Calculated results with some random noise added

Calculations on the N_O substitutional defect and Y occupying one Al site side by side in α-Al2O3 with approximate HSE06 (remark: the host may rearrange around N_O–Y_Al(+3)) yield a complex binding energy for total charge +3 of 0.53 eV.
With approximate HSE, we obtain for interstitial H next to substitutional vanadium on the Si site in 4H-carborundum an association energy (isolated defects minus complex) for vanadium_Si^× + H_i′ → (vanadium_Si–H_i)′ of 0.94 eV.